compound, space group, case, theory, result
MgTi3BiO8, I41md, -, ML-r2SCAN+U, hole mass 5.6 m_e
HfV8O7F13, C2/c, -, ML-r2SCAN+U, hole mass 8.5 m_e
ordered ZnBr0.5Cl2.5, P1, -, ML-r2SCAN+U+rVV10, hole mass 5.1 m_e
HfSr3O5, P4/mbm, -, ML-r2SCAN+rVV10, hole mass 1.99 m_e
InFeLi4O6, C2, -, ML-r2SCAN+U, hole mass 2.99 m_e
TiZrCa2O6, P2_1/c, carriers: both, "ML-HSE06 with spin-orbit coupling where it matters, averaged at 300 K, over all directions", mean hole mass in HSE06 3.7 mₑ
HgPb3K8Cl16, R3m, -, ML-r2SCAN+rVV10, hole mass 2.53 m_e
Ir2RbCs3S5, R3c, -, ML-DFT-r2SCAN, hole mass 6.5 m_e
ordered Ga0.25Al0.75N, Pm, -, "an ML model of a calculation of effective masses (r2SCAN on HSE06's structure, without spin-orbit coupling)", mean hole mass 1.68 mₑ
Li4In2SiW10S25, P-4m2, -, ML-DFT-r2SCAN, hole mass 1.99 m_e
Sr3P4, Fdd2, -, ML-r2SCAN+rVV10, hole mass 1.78 m_e
CdRbBr2F, P4/mmm, -, ML-r2SCAN+rVV10, hole mass 0.95 m_e